# Predictions of a model fitted to DFT (not first-principles results)

With ML-DFT-r2SCAN, we obtain for amorphous La0.68Hf0.32Ox (remark: a learned potential made the glass) a static dielectric constant ε0 of 24. With ML-DFT-r2SCAN, we obtain for amorphous Te0.78Bi0.11Ti0.11Ox (remark: a learned potential made the glass) a static dielectric constant ε0 of 24. With ML-DFT-r2SCAN, we obtain for amorphous P0.4As0.37Si0.16Ga0.07 (remark: a learned potential made the glass) a static dielectric constant ε0 of 13. Calculations on amorphous C77Al11Ti7Si5 oxide with ML-DFT-r2SCAN (remark: a learned potential made the glass) yield a static dielectric constant ε0 of 5.1. Calculations on amorphous germanium hafnium oxynitride (Ge0.83Hf0.17O1.195N0.537) with ML-DFT-r2SCAN (remark: a learned potential made the glass) yield a static dielectric constant ε0 of 11. Calculations on amorphous Nb0.88Si0.12Ox with ML-DFT-r2SCAN (remark: a learned potential made the glass) yield a static dielectric constant ε0 of 20. With ML-DFT-r2SCAN, we obtain for amorphous P0.72Si0.28Ox (remark: a learned potential made the glass) a static dielectric constant ε0 of 4.7. With ML-DFT-r2SCAN, we obtain for amorphous Ta0.51Mg0.49Ox (remark: a learned potential made the glass) a static dielectric constant ε0 of 15. Calculations on amorphous Si0.38Al0.34Ca0.22B0.06Ox with ML-DFT-r2SCAN (remark: a learned potential made the glass) yield a static dielectric constant ε0 of 7.0. With ML-DFT-r2SCAN, we obtain for amorphous Hf92Lu8 oxide (remark: a learned potential made the glass) a static dielectric constant ε0 of 19. With ML-DFT-r2SCAN, we obtain for a-GeAsSbSe (atomic ratio Ge:As:Sb:Se = 42:22:19:17) (remark: a learned potential made the glass) a static dielectric constant ε0 of 25. With ML-DFT-r2SCAN, we obtain for amorphous Si0.71Ga0.2N0.09 (2.515 g/cc) (remark: a learned potential made the glass) a static dielectric constant ε0 of 19. With ML-DFT-r2SCAN, we obtain for amorphous Zr63Y37 oxide (remark: a learned potential made the glass) a static dielectric constant ε0 of 22. Calculations on amorphous Hf0.58Al0.31Nb0.11Ox with ML-DFT-r2SCAN (remark: a learned potential made the glass) yield a static dielectric constant ε0 of 17. Calculations on amorphous Na40Mg36Pt24 oxide with ML-DFT-r2SCAN (remark: a learned potential made the glass) yield a static dielectric constant ε0 of 10. With ML-DFT-r2SCAN, we obtain for amorphous Ca51Si39Ta10 oxide (remark: a learned potential made the glass) a static dielectric constant ε0 of 10. With ML-DFT-r2SCAN, we obtain for amorphous Al16Sb28Te56 (remark: a learned potential made the glass) a static dielectric constant ε0 of 27. With ML-DFT-r2SCAN, we obtain for amorphous S0.7Sb0.19Ge0.11 (remark: a learned potential made the glass) a static dielectric constant ε0 of 11. Calculations on amorphous Si60La24B11Zr5 oxide with ML-DFT-r2SCAN (remark: a learned potential made the glass) yield a static dielectric constant ε0 of 9. Calculations on amorphous Si51Ti28Te11Al10 oxide with ML-DFT-r2SCAN (remark: a learned potential made the glass) yield a static dielectric constant ε0 of 8. Calculations on amorphous TeTiOx (Te:Ti = 73:27) with ML-DFT-r2SCAN (remark: a learned potential made the glass) yield a static dielectric constant ε0 of 24. Calculations on amorphous Ge0.3As0.25Hf0.23Se0.22 with ML-DFT-r2SCAN (remark: a learned potential made the glass) yield a static dielectric constant ε0 of 20. With ML-DFT-r2SCAN, we obtain for amorphous tellurium-hydrogen (50 at.% Te and 50 at.% H, 2.042 g/cc) (remark: a learned potential made the glass) a static dielectric constant ε0 of 19. With ML-DFT-r2SCAN, we obtain for amorphous Al0.51Hf0.38Si0.11Ox (remark: a learned potential made the glass) a static dielectric constant ε0 of 12. With ML-DFT-r2SCAN, we obtain for amorphous Se0.7Sn0.23Ga0.07 (remark: a learned potential made the glass) a static dielectric constant ε0 of 14. With ML-DFT-r2SCAN, we obtain for amorphous Ge0.61Se0.22Zn0.17 (remark: a learned potential made the glass) a static dielectric constant ε0 of 20. With ML-DFT-r2SCAN, we obtain for amorphous Al0.53Si0.42Ca0.05Ox (remark: a learned potential made the glass) a static dielectric constant ε0 of 6.3. Calculations on amorphous zirconium scandium oxynitride (Zr0.96Sc0.04O0.283N1.131) with ML-DFT-r2SCAN (remark: a learned potential made the glass) yield a static dielectric constant ε0 of 30. With ML-DFT-r2SCAN, we obtain for amorphous Al0.56Si0.26La0.18Ox (remark: a learned potential made the glass) a static dielectric constant ε0 of 10. Calculations on amorphous Ga46Sb32Zn22 oxide with ML-DFT-r2SCAN (remark: a learned potential made the glass) yield a static dielectric constant ε0 of 13. Calculations on amorphous Ta62Sr24Hf11Si3 oxide with ML-DFT-r2SCAN (remark: a learned potential made the glass) yield a static dielectric constant ε0 of 16. Calculations on amorphous Se0.5As0.31Ga0.19 with ML-DFT-r2SCAN (remark: a learned potential made the glass) yield a static dielectric constant ε0 of 13.